Read every value below as a machine-learned estimate of what the stated method would give, not as a calculation or measurement. Some random noise has been added.

With exchange and correlation described by estimated HSE06, the defect binding energy (pair and separate parts all uncharged, positive means bound) for a defect pair in bulk 2H-MoS2 with the Ti_Mo substitutional defect next to an interstitial Mn atom is about 1.27 eV.
Based on estimated HSE06, the cumulative binding energy for the vacancy-dopant cluster AsN2V in Ge (remark: all defects neutral) is estimated at 4.78 eV.
Modelling the Ni(111)/N-ended Ta2N(-12-11) (ε-Fe2N structure) interface after the addition of 3.9e14 atoms/cm² of F (remark: not checked against measurements) with estimated r2SCAN, one finds that the relaxed separation energy per unit area is 1.4 J/m2.
Here the neutral-pair binding energy for SiGe, ordered as zinc blende (the real alloy is random) with a single Nb interstitial sitting right next to a single Ru atom replacing Si is given by estimated HSE06 as about 1.6 eV.
The predicted work of separation (relaxed, with the impurity staying on whichever surface gives the lower energy) for the Cu(111)/Ga2O3(100) (β-gallia structure) junction incorporating 9.5 atoms/nm² of B (remark: not checked against measurements), using estimated r2SCAN, is 0.88 J/m².
For an extra C atom between lattice sites at an interface site in the Ti/Si(001) stack (remark: an idealized interface), we find the estimated r2SCAN dopant segregation energy (positive if the dopant prefers the semiconductor interior to every interface site) to be -3.3 eV.
Using estimated r2SCAN, we find that the bulk-to-interface transfer energy (dopant energy at the best interface site minus that in the semiconductor) for substitutional As on the Si site sitting between the Hf5Ge3 (Mn5Si3 type) film and the SiGe(001) surface (remark: an idealized interface) is -1.30 eV.
